Approximate values from a learned model:

compound  functional  remark  work of separation W_sep [J m⁻²]
La2Si2O7(011) on LaGaO3(001)  ML-r²SCAN+rVV10  this method failed a lab check  1.21
Ti3AlC(110) on NbAs(001), fit 2  ML-r²SCAN+rVV10  this method failed a lab check  4.55
ScSb(100) on LaCuOSe(102)  ML-r²SCAN+rVV10  this method failed a lab check  0.94
Li3TaO4(001) on RuSb2(110)  ML-r²SCAN+rVV10  this method failed a lab check  0.43
tetragonal YSi2(001) on Nb3Au(100)  ML-r²SCAN+rVV10  this method failed a lab check  3.74
MoSi2(001) on YPO4(110)  ML-r²SCAN+rVV10  this method failed a lab check  0.80
ScPtSb(110) on Na2SeO4(011) [Fddd], fit 2  ML-r²SCAN+rVV10  this method failed a lab check  0.92
HfMo2(111) on LaRh(111), fit 4  ML-r²SCAN+rVV10  this method failed a lab check  3.71
As2Se3(010) on trigonal SiO2(10-10)  ML-r²SCAN+rVV10  this method failed a lab check  0.82
CaSe(100) on MgF2(100), fit 3  ML-r²SCAN+rVV10  this method failed a lab check  0.47
Au(110) on Ti3SiC2(0001)  ML-r²SCAN+rVV10  this method failed a lab check  4.33
BaSe(100) on Ba3SiO5(001)  ML-r²SCAN+rVV10  this method failed a lab check  0.66